Machine-learning estimates for possibly hypothetical materials:

We ran ML-r²SCAN+rVV10 on Fm-3m Au(111) on F-43m GaAs(110), fit 2 (remark: this method failed a lab check) and found that its ideal work of separation (W_sep) is 1.20 J/m².